Machine-learning estimates, not calculations

| crystal | case | functional | remark | result |
|---|---|---|---|---|
| diamond | Ni_C-C_i pair | ML-estimated HSE06 | shallow levels aren't counted | transition level for -1/-2 relative to the VBM 4.1 eV |
| 4H-SiC | Mn on C's site next to Ti on C's site | surrogate HSE06 | shallow levels aren't counted | (0/-1) level measured from the valence band maximum 2.22 eV |